Ni2Pd3Ag (P4/mmm); ML-DFT-r2SCAN; plasma frequency: 5.95 eV
La$_{0.54}$Si$_{0.28}$Sr$_{0.18}$O$_x$ glass; ML-r²SCAN with HSE06's shift (remark: a learned potential made the glass; this method failed a lab check); estimated Tauc gap: 5.52 eV
BiHBr2 (P63/mmc); ML-r²SCAN+rVV10; mean electron effective mass: 0.39 electron masses
Ti$_3$Sc (P6$_3$/mmc, hexagonal), (10$\bar{1}$0) facet; ML-DFT-PBEsol; work function: 3.63 eV
Ni$_4$PdIn (F$\bar{4}$3m, cubic); ML-DFT-r2SCAN; plasma frequency: 4.64 eV
MgCoInO$_4$ (Imma, orthorhombic); ML-DFT-r2SCAN; shear modulus: 69 GPa
amorphous Hf61Ni33Ta6 oxide; ML-r²SCAN+rVV10 (remark: a learned potential made the glass); Young's modulus: 138 GPa
SrGa$_2$Te$_4$ (010) (Cccm) on top of BaPdS$_2$ (010) (Cmcm); ML-r²SCAN+rVV10 with HSE06 band edges; valence offset (film less substrate): 0.43 eV